Machine-learning estimates, not calculations

{"compound": "In0.5Ga0.5As, with In and Ga in alternate (001) planes (the real alloy is mostly random)", "system": "Ga_As-Y_Ga complex", "method": "surrogate HSE06", "binding energy (positive if they attract) (Ga_As(+1) + Y_Ga(0) → Ga_As–Y_Ga(+1)) [eV]": 0.28}
{"compound": "4H-SiC", "system": "Al_Si-Sn_C pair", "method": "ML-HSE06", "complex binding energy for total charge +2 [eV]": 1.4}
{"compound": "h-BN", "space_group": "P63/mmc", "system": "substitutional chlorine on the nitrogen sublattice paired with an O_i interstitial", "method": "surrogate HSE06", "binding energy (positive if they attract) (between neutral defects) [eV]": 5.39}
{"compound": "monoclinic HfO2", "system": "K on Hf's site next to interstitial Cu", "method": "estimated HSE06", "reaction energy gain for K_Hf(-1) + Cu_i(+2) → K_Hf–Cu_i(+1) [eV]": 0.77}
{"compound": "orthorhombic Si2N2O", "system": "nearest-neighbor pair of interstitial manganese and interstitial lithium", "method": "surrogate HSE06", "pair binding energy (Li_i(-1) + Mn_i(0) → Li_i–Mn_i(-1)) [eV]": 0.92}
{"compound": "silicon", "system": "Cr_i interstitial paired with a Cu_i interstitial", "method": "ML-estimated HSE06", "energy gain upon Cr_i(+1) + Cu_i(0) → Cr_i–Cu_i(+1) [eV]": 0.58}
{"compound": "anatase TiO2", "space_group": "I41/amd", "system": "lithium atom at an interstitial site beside an oxygen vacancy", "method": "ML-estimated HSE06", "neutral complex dissociation energy [eV]": -0.13}
{"compound": "bixbyite In2O3", "space_group": "Ia-3", "system": "Cl_O-Ta_In pair", "method": "ML-predicted HSE06", "neutral binding energy [eV]": -0.98}
{"compound": "α-GaN", "system": "complex of a Zr_Ga substitution and a Fe_i interstitial", "method": "surrogate HSE06", "defect-pair binding energy for Zr_Ga(+1) + Fe_i(+1) → Zr_Ga–Fe_i(+2) [eV]": -0.35}
{"compound": "HfZrO4", "space_group": "Pc", "system": "nearest-neighbour pair of S on the O sublattice and substitutional Ba on the Hf site, an ordered alloy", "method": "surrogate HSE06", "binding energy for all-neutral constituents [eV]": 2.72}
{"compound": "C", "space_group": "Fd-3m", "system": "extra, interstitial F atom beside a C interstitial", "method": "ML-estimated HSE06", "association energy for C_i(-1) + F_i(-1) → C_i–F_i(-2) [eV]": 0.7}
{"compound": "hafnon (HfSiO4)", "system": "complex of carbon replacing an oxygen atom and iron replacing a silicon atom", "method": "surrogate HSE06", "fixed-charge binding energy (q = -1) [eV]": 1.4}
{"compound": "germanium", "system": "N on Ge's site next to interstitial N", "method": "estimated HSE06", "neutral-state association energy [eV]": 2.08}
{"compound": "bulk 2H-MoS2", "system": "As in place of one S atom next to substitutional Br on the S sublattice", "method": "ML-estimated HSE06", "complex binding energy with E_F at the valence band's top [eV]": 0.05}
{"compound": "β-Si3N4", "system": "H interstitial immediately neighbouring an interstitial Si atom", "method": "ML-predicted HSE06", "complex binding energy with E_F at the valence band's top [eV]": -1.28}
{"compound": "alpha-Al2O3", "space_group": "R-3c", "system": "interstitial Cl beside a S_O substitution", "method": "surrogate HSE06", "energy gain upon S_O(0) + Cl_i(0) → S_O–Cl_i(0) [eV]": 0.55}
{"compound": "zinc-blende GaAs", "system": "Ge in place of one Ga atom next to a Cl interstitial", "method": "estimated HSE06", "binding energy (positive if they attract) (Fermi level at the conduction band's bottom) [eV]": 0.5}
{"compound": "rutile SnO2", "space_group": "P42/mnm", "system": "Mg on the Sn sublattice in the first coordination shell of Nb occupying one Sn site", "method": "estimated HSE06", "binding energy (attraction positive) for Mg_Sn(0) + Nb_Sn(+1) → Mg_Sn–Nb_Sn(+1) [eV]": 0.58}
{"compound": "α-SnO", "space_group": "P4/nmm", "system": "Sc on the Sn site next to a N interstitial", "method": "ML-predicted HSE06", "binding energy of the complex formed via Sc_Sn(-1) + N_i(+1) → Sc_Sn–N_i(0) [eV]": 0.84}
{"compound": "α-quartz SiO2", "system": "first-neighbour pair formed by Ba substituting for Si and a single B atom replacing Si", "method": "estimated HSE06", "binding energy for E_F pinned at the valence band's top [eV]": 1.75}
{"compound": "monoclinic ZrO2", "space_group": "P21/c", "system": "zinc substituting for zirconium beside copper on the zirconium site", "method": "ML-predicted HSE06", "defect-pair binding energy for Cu_Zr(-1) + Zn_Zr(0) → Cu_Zr–Zn_Zr(-1) [eV]": 1.19}
{"compound": "B4 ZnO", "system": "vacancy of Zn next to interstitial Cl", "method": "ML-estimated HSE06", "binding energy associated with v_Zn(-2) + Cl_i(+1) → v_Zn–Cl_i(-1) [eV]": 2.58}
{"compound": "zinc-blende CdTe", "system": "Ni at an interstitial site directly beside Cl at a site normally held by Te", "method": "ML-estimated HSE06", "binding energy, neutral complex from neutral partners [eV]": 0.22}
{"compound": "β-Ga2O3", "system": "As_Ga-Fe_Ga pair", "method": "estimated HSE06", "binding energy for As_Ga(0) + Fe_Ga(0) → As_Ga–Fe_Ga(0) [eV]": 0.03}